Crystal & Method & Remark & Result \\
\hline
amorphous Al39Sc37Y24 oxide & ML-HSE06 hybrid DFT & a learned potential made the glass & estimated gap with tail states 5.22 eV \\
amorphous Si72Al28 oxynitride with 28% N & ML-r2SCAN meta-GGA & a learned potential made the glass & estimated gap with tail states 3.83 eV \\
non-crystalline Ge0.07Si0.2Sb0.15S0.58 & ML-HSE06 hybrid DFT & a learned potential made the glass & estimated electronic gap not counting tail states 2.67 eV \\
amorphous Ge12Te88 & ML-HSE06 hybrid DFT & a learned potential made the glass & estimated electronic gap not counting tail states 1.19 eV \\
amorphous Si69Ti12Mg10Y9 oxynitride with 34% N & ML-HSE06 hybrid DFT & a learned potential made the glass & estimated gap with tail states 3.31 eV \\
amorphous As58La30Ta12 oxide & ML-HSE06 hybrid DFT & a learned potential made the glass & estimated gap with tail states 4.88 eV \\
non-crystalline Ge0.05As0.17Te0.43Se0.35 & ML-r2SCAN+D3 & a learned potential made the glass & estimated electronic gap not counting tail states 1.19 eV \\
amorphous Ge19Ga10Si4Te67 & ML-r2SCAN+D3 & a learned potential made the glass & estimated electronic gap not counting tail states 0.98 eV \\